Surrogate-model predictions

crystal  space group  case  functional  remark  result
2H-AlN  -  nearest-neighbour configuration of C occupying one Al site and the W_Al substitutional defect  ML-HSE06  -  defect-pair binding energy for C_Al(-1) + W_Al(0) → C_Al–W_Al(-1) 1.71 eV
crystalline InGaZnO4, with Ga and Zn ordered in rows  -  nearest-neighbor pair of O substituting for In and Hf substituting for In  estimated HSE06  shallow levels aren't counted  ε(+3/+2) above the valence band maximum 0.2 eV
zinc-blende SiGe  -  P on Ge's site next to interstitial C, an ordered alloy  surrogate HSE06  -  binding energy in the neutral charge state 1.17 eV
ceria (CeO2)  Fm-3m  Ni interstitial adjacent to an extra Ce atom between lattice sites  ML-predicted HSE06  -  binding energy (positive if they attract) (between neutral defects) 0.59 eV
hexagonal La2O3  -  first-neighbour pair formed by Na at a site normally held by La and the Li_La substitutional defect  ML-HSE06  shallow levels aren't counted  transition level for -2/-4 relative to the VBM 1.69 eV
rutile GeO2  -  nearest-neighbour pair of one Mg atom in place of a host Ge atom and the Ni_i defect  ML-estimated HSE06  shallow levels aren't counted  0/-1 level below the conduction band minimum 0.83 eV
diamond cubic Si  Fd-3m  Cl interstitial beside a Pt_Si substitution  surrogate HSE06  -  complex binding energy for total charge 0 1.23 eV
cubic Y2O3  -  complex of the N_O substitutional defect and W at a site normally held by Y at nearest-neighbour separation  ML-predicted HSE06  shallow levels aren't counted  ε(+4/+3) above the valence band maximum 0.95 eV
rhombohedral LaAlO3  -  1NN complex of Mn on the La sublattice with Mg substituting for Al  estimated HSE06  -  binding energy of the pair in charge state -2 0.06 eV
α-Al2O3  -  1NN complex of the Ni interstitial with the Sb-on-Al substitution  surrogate HSE06  -  reaction energy gain for Sb_Al(-1) + Ni_i(0) → Sb_Al–Ni_i(-1) 1.19 eV
cubic AlAs  -  Na_Al-Al_i pair  surrogate HSE06  -  binding energy (positive if they attract) (Fermi level at mid-gap) 2.75 eV
polar orthorhombic HfO2  -  O monovacancy in the first coordination shell of the Si-on-O substitution  ML-predicted HSE06  -  complex binding energy, Si_O(0) + v_O(+2) → Si_O–v_O(+2) 1.65 eV